Rough figures, taken from calculations and perturbed at random

θ-Al2O3, -3 state of interstitial N atoms by approximate HSE06 → diffusion barrier (along [0 1 0]) 1.38 eV
HfO2, F atom at an interstitial site carrying total charge -1, polar orthorhombic by approximate HSE06 → long-range migration barrier (along [1 0 0]) 0.83 eV
rutile SnO2, Br_int carrying total charge +1 by approximate r2SCAN → rate-limiting migration barrier (along [0 0 1]) 0.75 eV
LiTaO3 (R3c), P_int carrying total charge +3, rhombohedral by approximate r2SCAN → hopping barrier for long-range diffusion (within the (0 0 1) plane) 3.2 eV
bixbyite Sc2O3, diffusing K interstitials in charge state +1 by approximate r2SCAN → activation energy for migration (in all three dimensions) 2.22 eV
La2O3, -1 state of diffusing H interstitials, hexagonal by approximate HSE06 → energy barrier for diffusion (excluding formation) (within the (0 0 1) plane) 1.42 eV
YF3 (Pnma), interstitially diffusing H, q = +1, orthorhombic by approximate r2SCAN → energy barrier for diffusion (excluding formation) (within the (0 1 0) plane) 0.28 eV
ZnTe (F-43m), Mg substituting Zn and migrating via a Zn vacancy in the -2 charge state, zinc-blende by approximate r2SCAN → migration barrier (in all three dimensions) 1.05 eV
SiGe, interstitially diffusing F [-1], ordered zinc-blende by approximate r2SCAN → migration barrier (in all three dimensions) 0.85 eV
CaF2, interstitially diffusing Pd [0], fluorite-type by approximate r2SCAN → migration energy (in all three dimensions) 0.51 eV
ZnO (P63mc), P in interstitial configuration in the +5 charge state, wurtzite by approximate r2SCAN (remark: r2SCAN's barrier changed by +0.45 eV from the smaller supercell to the larger, so it may not be converged in the cell's size; In r2SCAN another form that isn't compact lies up to 0.2 eV below the one that the barrier counts from) → kinetic barrier to long-range diffusion (in all three dimensions) 2.5 eV
YOF (R-3m), Ga migration by the interstitial mechanism, rhombohedral, charge +3 by approximate HSE06 (remark: In r2SCAN a form with the displaced host atom further from the guest, or the host further rearranged, lies up to 0.4 eV below the lowest compact form; In r2SCAN the search met a form with two or more host atoms on other elements' sites, 2.1 eV under the path's top) → migration barrier (within the (0 0 1) plane) 1.26 eV